According to ML-r2SCAN, KSbTe2 [Fd-3m] has a high-frequency dielectric constant ε∞ of 12.4.

According to ML-r2SCAN, an isolated Os solute atom in tin [Fd-3m, cubic] has a solution energy referenced to the solute's elemental chemical potential of 2.92 eV.

According to ML-r2SCAN+rVV10, amorphous Mg0.53Si0.47Ox (remark: a learned potential made the glass) has an E_form of -2.99 eV per atom.

According to ML-r2SCAN, La24Co4CuPt3Rh8 [R3, rhombohedral] has a rigidity modulus of 13.7 GPa.

At the ML-r2SCAN with HSE06 band edges level, a Co(i) center in CuPt2S4 [P2/m, monoclinic] (remark: further charges may be stable) shows a (0/+1) charge transition level above the VBM of 0.83 eV.

According to an ML model of the study of a defect (r2SCAN, against HSE06's band edges, with one trapped carrier's self-interaction removed), a Sn(As) center in ZnAlAsSe [R3m, rhombohedral] (remark: further charges may be stable) has an energy of formation of the defect with the Fermi energy at the gap centre, in the growth limit that favours it of 1.49 eV.

At the ML-r2SCAN+rVV10 level, amorphous Ge27Se33Te40 (remark: a learned potential made the glass) shows an E_form of -0.05 eV per atom.

At the ML-r2SCAN+rVV10 level, LiSrTeI [P-1, triclinic] shows an electron band mass of 0.56 m₀.

According to ML-r2SCAN+rVV10, TaNi2Se2 [Pnma, orthorhombic] has a formation energy per atom of -0.56 eV per atom.

At the ML-r2SCAN+rVV10 level, amorphous Se0.45Ge0.37Sb0.18 (remark: a learned potential made the glass) shows a density of 5.03 g/cm³.

According to ML-r2SCAN, the (101) Sr7Ti8SnO24 surface [I-4m2, tetragonal] has an E_surf of 1.14 J/m2.

According to ML-r2SCAN+rVV10, monolayer SnS on TaC(100) has a work of separation without relaxation of 0.83 J/m2.

According to ML-r2SCAN+rVV10, C7H3N2NaO6 [Fmm2, orthorhombic] has a rigidity modulus of 9.0 GPa.

According to ML-r2SCAN+rVV10 with HSE06 band edges, Fe (110) in contact with polar orthorhombic hafnia-type ZrO2 (110) has a φBn of 1.83 eV.

According to ML-r2SCAN, MnFeRu4Ni2 [P4/mmm, tetragonal] has a free-carrier plasma frequency of 3.65 eV.

According to ML-r2SCAN, the (10-11) Ag2HfS2 surface [P-3, trigonal] has an E_surf of 0.43 J/m2.

At the ML-r2SCAN+U level, CaMnSrO4 [Pnma] (remark: without LO-TO splitting) shows a highest phonon wavenumber at q = 0 (without LO–TO splitting) of 758 cm-1.

According to ML-r2SCAN with HSE06 band edges, Cl on O's site in Zn2SnO4 [Cmmm] (in the growth that favours it most) (remark: further charges may be stable) has a defect formation energy with EF halfway between the VBM and CBM of 0.27 eV.

According to ML-r2SCAN, SrRuIrGe2 [P-43m, cubic] has a rigidity modulus of 63 GPa.

At the ML-HSE06 level, Ag2MgO2 [I4/m, tetragonal] shows an estimated Eg of 1.85 eV.

According to ML-r2SCANh, CaZn4Ge4Se3S6 [Pnma, orthorhombic] has a formation energy per atom of -0.79 eV per atom.

According to ML-r2SCAN+rVV10, P63/mmc Tc(0001) on P63/mmc Nb4AlC3(0001) (remark: this method failed a lab check) has a work of separation W_sep of 5.17 J/m2.

At the ML-r2SCAN level, the (100) Sr2Ag7Al3 surface [P2/m, monoclinic] shows an E_surf of 0.91 J/m2.

According to ML-r2SCAN+rVV10, SnVO3F [P21/c, monoclinic] (remark: without LO-TO splitting) has a highest phonon wavenumber at q = 0 (without LO–TO splitting) of 784 cm-1.